Approximate values from a learned model for materials that may not exist (not simulated directly).

Formula, Space group, System, Method, Result
Zn2P2S6, "R-3, no. 148", -, ML-r2SCAN+rVV10, elastic modulus c33 37 GPa
Rh63Sb, Fmm2, -, ML-r²SCAN, crystal density 12.5 g/cm^3
MnRhIr6 intermetallic, "P4/mmm, no. 123", -, ML-r²SCAN, cohesive energy per atom with spin-orbit coupling (SOC) 6.01 eV/atom
IrNbCr2, P1, -, ML-r²SCAN, 650 nm reflectance 60.0 %
Ca3Sn2In4 intermetallic, "C2/m, no. 12", -, ML-r²SCAN, visible transmittance T_vis at a film thickness of 10 nm 15.3 %
CdZnSe2 (cadmium zinc selenide), "I-42d, no. 122", (101) surface, ML-r2SCAN+rVV10, energy of occupied surface states above the valence band maximum 0.83 eV
ZnFe8Rh4 intermetallic, "I4/mmm, no. 139", -, ML-r²SCAN, DOS at the Fermi level 0.513 per eV per atom
LiYNi2Ge2, Pmc21, -, ML-r²SCAN, imaginary part of the interband dielectric function at 0.75 eV 35.6